Estimated by a model fitted to DFT

HfO2 (P21/c), N migration by the interstitial mechanism, monoclinic, charge -1
functional: estimated DFT-r2SCAN
migration barrier: 1.97 eV

SiC (P63mc), silicon-vacancy-assisted migration of silicon-site arsenic, 4H, 1- charge state
functional: ML-estimated DFT-r2SCAN
migration barrier: 3.87 eV